Estimates from a network trained on simulations

amorphous SiO2/HfO2 with a dipole layer of Y oxide; ML-r2SCAN (remark: a learned potential made the glass; this method failed a lab check; the HfO2 is largely crystalline); threshold voltage shift -0.389 V
amorphous SiO2/HfO2 with an oxide layer of 75% Cs and 25% Zr; ML-r2SCAN (remark: a learned potential made the glass; this method failed a lab check; the HfO2 is largely crystalline); threshold voltage shift -1.700 V
a-SiO2/(Ac,Sn)Ox/a-HfO2 (Ac:Sn = 50:50 in the interlayer); ML-r2SCAN (remark: a learned potential made the glass; this method failed a lab check; the HfO2 is largely crystalline); threshold voltage shift -0.401 V
amorphous SiO2/HfO2 with an oxide layer of 50% Ag and 50% Mg; ML-r2SCAN (remark: a learned potential made the glass; this method failed a lab check; the HfO2 is largely crystalline); threshold voltage shift -0.789 V
a-SiO2/(Ge,Ba)Ox/a-HfO2 (Ge:Ba = 75:25 in the interlayer); ML-r2SCAN (remark: a learned potential made the glass; this method failed a lab check; the HfO2 is largely crystalline); threshold voltage shift -0.517 V
a-SiO2/(B,Mo)Ox/a-HfO2 (B:Mo = 50:50 in the interlayer); ML-r2SCAN (remark: a learned potential made the glass; this method failed a lab check; the HfO2 is largely crystalline); threshold voltage shift -0.224 V
amorphous SiO2/HfO2 with a mixed-oxide dipole layer (50% Nb, 50% Tm, 10.9×10¹⁴ cations/cm²); ML-r2SCAN (remark: a learned potential made the glass; this method failed a lab check; the HfO2 is largely crystalline); threshold voltage shift -0.078 V
a-SiO2/(Nb,Ho)Ox/a-HfO2 (Nb:Ho = 75:25 in the interlayer); ML-r2SCAN (remark: a learned potential made the glass; this method failed a lab check; the HfO2 is largely crystalline); threshold voltage shift -0.146 V